Machine-learning estimates, not calculations

ML-predicted r2SCAN+rVV10 gives the LaRh(010)/BaMoO3(100) interface an ideal work of separation (W_sep) of 3.1 J/m^2.
ML-predicted r2SCAN+rVV10 gives the SrMg(100)/KMgH3(100) interface (remark: this method failed a lab check: work of separation) an ideal work of separation (W_sep) of 0.6 J/m^2.
ML-predicted r2SCAN+rVV10 predicts that Pnma ZrGe(110) on Pm-3m PbTiO3(100) (remark: this method failed a lab check: work of separation) has an ideal work of separation (W_sep) of 1.6 J/m^2.
ML-predicted r2SCAN+rVV10 gives the TiB2(10-11)/NbC(100) interface an ideal work of separation (W_sep) of 2.7 J/m^2.
ML-predicted r2SCAN+rVV10 gives the La2O2S(01-11)/SrTiN2(001) interface an ideal work of separation (W_sep) of 1 J/m^2.
ML-predicted r2SCAN+rVV10 gives the YGe3(010)/HfSe3(101) interface (remark: this method failed a lab check: work of separation) an ideal work of separation (W_sep) of 3 J/m^2.
ML-predicted r2SCAN+rVV10 predicts that the Pd(110)/trigonal SiO2(01-11) interface (remark: this method failed a lab check: work of separation) has an ideal work of separation (W_sep) of 1.4 J/m^2.
ML-predicted r2SCAN+rVV10 predicts that the YPt3(100)/AgLaOS(102) interface (remark: this method failed a lab check: work of separation) has an ideal work of separation (W_sep) of 1.9 J/m^2.